Estimates, from a fitted model

Table. ML-estimated bulk modulus [GPa].
YMn2C2 (space group #127), 130
Cd$_2$In$_4$FePSe$_{11}$, 37.2
Ca$_4$Si$_2$O$_7$(OH)$_2$, 77
Fe$_{0.5}$Cd$_{1.5}$SeO$_4$, 84
PbGdSr2O5, 102
Zr$_{1.92}$Ni$_2$Sn$_{1.08}$, 147
KDySe$_2$, 39.9
Ta0.33Ru0.67, 285
VS$_5$O$_{17}$, 19.9
ZrGe7, 89
Mo$_{1.6}$W$_{0.4}$N$_5$, 111
BaLi$_2$CdV$_2$O$_8$, 68
NiSnS$_3$, 46.1
Mn$_{0.6}$Te$_{1.4}$P, 28.3
Zr$_2$O$_5$, 182
Zr$_3$SiC$_2$, 174